At the ML-r2SCAN+rVV10 level, the (201) surface of CrSbSe3 (Pnma) shows an ionization potential of 5.13 eV.
According to ML-DFT (r2SCAN), P and Cd on each other's sites in triclinic LiCdInP2 (P-1) (charge: 0) has an energy to exchange two nearby atoms of 2.53 eV.
At the ML-r2SCAN+rVV10 level, a-Zr0.59Hf0.16Si0.15Sr0.1O0.76N0.76 (remark: a learned potential made the glass) shows a Young's modulus of 133 GPa.
According to ML-DFT (r2SCAN), tetragonal trinickel disulfide (P-421m) has a bulk modulus of 139 GPa.
At the ML-r2SCAN and r2SCAN+rVV10 level, triclinic C2H9N4KO3S (P-1) shows a static dielectric constant of 4.77.
At the ML model of a learned potential level, a-Si0.82Al0.18O1.611N0.199 shows a density of 2.39 g/cm³.
According to ML-HSE06 + spin-orbit coupling, a HgxMg1−xTe (x = 0.0625)/HgxMg1−xTe (x = 0.5625) heterostructure, (110) orientation, at the in-plane lattice constant of CdTe (remark: this method failed a lab check) has a hole barrier from the first layer into the second of -0.59 eV.
According to ML-r2SCAN with HSE06 band edges, a substitutional Pb impurity at the Bi site in triclinic K4Bi2O5 (P-1) (growth conditions giving the lowest defect formation energy) (remark: further charges may be stable) has a formation energy with Fermi level in mid gap of 0.32 eV.
At the ML-r2SCAN+rVV10 level, C12H12Cu3N8 (P-1) (remark: without LO-TO splitting) shows a highest zone-center phonon of 3396 cm-1.
According to ML-r2SCAN+U, MgSePt2O7 (Cmmm) has a shear modulus of 84 GPa.
According to ML-r2SCAN+rVV10, quasi-harmonic to first order, tetragonal Ag2ZnGeTe4 (I-4) has a mean linear thermal expansion at 300 K by r2SCAN of 7.4 10⁻⁶/K.
At the ML-DFT (r2SCAN) level, a (01-1)-oriented surface of triclinic Zn2Ga5Al4 (P-1) shows a surface energy of 0.60 J/m2.
According to ML-r2SCAN+rVV10, monolayer Bi2Se3 on Ti2CCl2 has a unrelaxed work of separation of 0.24 J/m².
At the ML-r2SCAN+rVV10 level, a-(La2O3)0.538(MgO)0.462 (remark: a learned potential made the glass) shows a density of 5.63 g/cm³.
According to ML-hybrid DFT (HSE06), triclinic C15H9PO4 (P-1) has an estimated band gap of 3.74 eV.
At the ML-DFT (r2SCAN) level, tetragonal La3ZrSi13B6 (P4/mmm) shows an estimated band gap of 0.00 eV.
According to ML-r2SCAN+rVV10, a (1-12)-oriented surface of triclinic CdBr2Cl3 (P-1) has an ionization potential of 6.58 eV.
According to ML-DFT (r2SCAN), orthorhombic MoGaAl (Fddd) has a formation energy of -0.23 eV/atom.
At the ML-r2SCAN+rVV10 level, a dilute Mo solute in rhombohedral bismuth (R-3m) shows a heat of solution from its element of 3.15 eV.
According to ML-r2SCAN+rVV10, a-(HfO2)0.53(BaO)0.47 (remark: a learned potential made the glass) has a density of 7.09 g/cm³.
According to ML-r2SCAN with HSE06 band edges, a substitutional F impurity at the O site in trigonal AlGeO3 (P-31m) (growth conditions giving the lowest defect formation energy) (remark: further charges may be stable) has a formation energy with Fermi level in mid gap of 1.31 eV.
According to ML-DFT (r2SCAN), monoclinic H5InS4 (P21/m) has an electronic permittivity by r2SCAN of 3.75.
According to ML-r2SCAN+rVV10, amorphous La37Si31B32 oxide (remark: a learned potential made the glass) has a formation energy of -3.21 eV/atom.
At the ML-DFT-PBEsol level, tetragonal Pt11Si6 (P-4m2) shows an estimated band gap of 0.00 eV.